- Sr3Pd2Ti3 (space group Cmcm): ML-r²SCAN absorptive part of the interband relative permittivity at 1 eV 29.2